Values estimated by a neural network (not calculations).

According to ML-r²SCAN, LiNi2SbSe4 [Cmm2] has a mean lattice thermal conductivity with one isotope of each element at 300 K by the Boltzmann equation in r2SCAN of 1.6 W/(m K).